Estimates, from a fitted model

Columns: ML-estimated elastic constant C11 [gigapascals]; ML-estimated enthalpy of formation from the elements [eV/atom]; ML-estimated volume per atom [Å³]; ML-estimated Debye temperature θ_D [K]
BCoO3: 450, -2.0, 8.10, 741
V0.39Cr0.61: 364, -0.03, 12.59, 522
Al23Ru54Tb23: 227, -0.49, 16.82, 302
EuFe12O19: 294, -1.8, 10.47, 538
Sb7W3: 188, 0.06, 22.0, 269
cubic Cr2Fe3Ge3O12 (Ia-3d): 270, -2.0, 10.48, 551
Mg0.99Zn0.01F2: 142, -3.9, 10.80, 622
Tm0.95Ho0.05OBr: 143, -3.3, 19.81, 231
Ce0.9S1.885Tb0.1: 134, -2.2, 22.7, 306
Cs2Ge3: 34.7, -0.27, 35.6, 152
Sr0.0008Ca0.0802Mg0.069Si3Al1.9Fe2.925O12: 303, -2.8, 9.57, 714
Cd2Ni3O5: 265, -1.3, 10.53, 434
Pt0.8Sn0.2: 290, -0.34, 15.86, 227
Cu2Zr: 179, -0.17, 15.29, 307
CaGaSbSe: 83, -1.0, 28.0, 215
Sc(MnSi)6: 351, -0.44, 12.60, 687
Fe2.925Ca0.081Mg0.069Al1.843B0.057Si3O12: 304, -2.8, 9.58, 712
TmP (thulium phosphide): 215, -1.7, 21.8, 345
PdV2: 276, -0.15, 14.05, 374
Sc0.8Mg0.2: 86, -0.11, 24.4, 352
Se2Te: 27.6, -0.03, 28.2, 160
BaLaFe0.47Ga0.53CuO5.49: 227, -2.5, 12.79, 385
Cd0.5Ba0.5F2: 119, -3.3, 16.01, 275
CoN0.2S0.8: 200, -0.36, 13.06, 366
Ca0.12Al1.98Mn2.41Fe0.47Si3Nb0.02O12: 306, -2.9, 9.84, 720
AlP3: 165, -0.39, 17.25, 467
Mo8Sn3W9: 382, 0.04, 16.33, 334
Co0.74Fe0.18Ca0.08Sc1.194Tm0.796O4: 272, -3.2, 11.70, 496
cubic Ru0.96Fe0.04O1.92 (Pa-3): 450, -1.1, 9.81, 606
Rb4Zn3F10: 108, -2.9, 15.19, 348
LaGe4Rh9: 269, -0.61, 15.20, 317
CsScTe2: 52, -1.5, 35.9, 177